Estimates for ideal, clean interfaces

Task: estimate the ML-r2SCAN+rVV10 result for a monoclinic ZrSe3(001)/orthorhombic MoO3(100) junction.
Answer: ideal work of separation 0.24 J/m^2

Q: What does ML-r2SCAN+rVV10 give for an orthorhombic IrGe(011)/rhombohedral SnSb2Te4(0001) junction (remark: this method failed a lab check: work of separation)?
A: The ideal work of separation is 0.75 J/m^2.

Task: estimate the ML-r2SCAN+rVV10 result for a cubic KH(100)/rhombohedral NaInSe2(10-14) junction.
Answer: ideal work of separation 0.47 J/m^2

Task: estimate the ML-r2SCAN+rVV10 result for a cubic ScAuSn(100)/tetragonal TaBO4(110) junction.
Answer: ideal work of separation 0.99 J/m^2

Task: estimate the ML-r2SCAN+rVV10 result for P-43m Cu3VSe4(110) on I-42d CuInS2(110).
Answer: ideal work of separation 0.75 J/m^2

Task: estimate the ML-r2SCAN+rVV10 result for an orthorhombic Mo2C(010)/tetragonal CaGeN2(100) junction (remark: this method failed a lab check: work of separation).
Answer: ideal work of separation 3.27 J/m^2

Q: What does ML-r2SCAN+rVV10 give for a tetragonal Nb3Si(100)/cubic Mo3Ga(100) junction?
A: The ideal work of separation is 5.42 J/m^2.

Task: estimate the ML-r2SCAN+rVV10 result for a monoclinic TaSb2(10-1)/tetragonal RbN3(100) junction (remark: this method failed a lab check: work of separation).
Answer: ideal work of separation 0.25 J/m^2

Task: estimate the ML-r2SCAN+rVV10 result for Imm2 Cu2SnTe3(010) on Fd-3m LuRh2(110).
Answer: ideal work of separation 1.96 J/m^2

Task: estimate the ML-r2SCAN+rVV10 result for a tetragonal Hf2Si(001)/tetragonal MgSb2O6(100) junction (remark: this method failed a lab check: work of separation).
Answer: ideal work of separation 5.04 J/m^2

Task: estimate the ML-r2SCAN+rVV10 result for Pnma Ru2Si(001) on Fd-3m Ge(100) (remark: this method failed a lab check: work of separation).
Answer: ideal work of separation 3.41 J/m^2

Q: What does ML-r2SCAN+rVV10 give for Cu(111) on top of TiO2(101) (anatase structure) (remark: this method failed a lab check: a work of adhesion's change between two substrates)?
A: The ideal work of separation is 0.74 J/m^2.

Q: What does ML-r2SCAN+rVV10 give for an orthorhombic ScSi(010)/tetragonal AgGaTe2(101) junction (remark: this method failed a lab check: work of separation)?
A: The ideal work of separation is 1.37 J/m^2.

Q: What does ML-r2SCAN+rVV10 give for a TiSi2(001) [Fddd]/cubic CdO(100) junction (remark: this method failed a lab check: work of separation)?
A: The ideal work of separation is 1.78 J/m^2.

Task: estimate the ML-r2SCAN+rVV10 result for a tetragonal SrNb4O6(001)/cubic ZnAl2O4(100) junction (remark: this method failed a lab check: work of separation).
Answer: ideal work of separation 2.53 J/m^2

Q: What does ML-r2SCAN+rVV10 give for a hexagonal Co(0001)/rhombohedral YOF(0001) junction (remark: this method failed a lab check: work of separation)?
A: The ideal work of separation is 0.47 J/m^2.

Q: What does ML-r2SCAN+rVV10 give for a tetragonal ZrH2(112)/cubic CsPbCl3(110) junction (remark: this method failed a lab check: work of separation)?
A: The ideal work of separation is 1.03 J/m^2.

Q: What does ML-r2SCAN+rVV10 give for a tetragonal SnO2(100)/cubic SiGe(110) junction?
A: The ideal work of separation is 2.39 J/m^2.

Q: What does ML-r2SCAN+rVV10 give for an orthorhombic Sr2Sn(001)/trigonal Tm2O2S(0001) junction?
A: The ideal work of separation is 1.02 J/m^2.

Task: estimate the ML-r2SCAN+rVV10 result for a tetragonal Mo2N(001)/W(100) [Im-3m] junction.
Answer: ideal work of separation 4.7 J/m^2

Task: estimate the ML-r2SCAN+rVV10 result for a cubic V(110)/orthorhombic LaYO3(100) junction (remark: this method failed a lab check: work of separation).
Answer: ideal work of separation 2.34 J/m^2

Task: estimate the ML-r2SCAN+rVV10 result for an orthorhombic FeSe2(010)/cubic ZnRh2O4(110) junction.
Answer: ideal work of separation 1.96 J/m^2

Task: estimate the ML-r2SCAN+rVV10 result for a tetragonal Mo2N(001)/tetragonal NbTe4(100) junction.
Answer: ideal work of separation 1.67 J/m^2

Task: estimate the ML-r2SCAN+rVV10 result for Na(110) on top of SiC(110) (zinc blende structure) (remark: this method failed its lab check).
Answer: ideal work of separation 1.17 J/m^2